{"compound": "ScLaAu10", "space_group": "No. 47", "method": "ML-DFT (r2SCAN)", "position of the lowest plasmon resonance [eV]": 10.4}
{"compound": "YNb2Pt", "space_group": "R-3m", "method": "ML-DFT (r2SCAN)", "position of the lowest plasmon resonance [eV]": 14.3}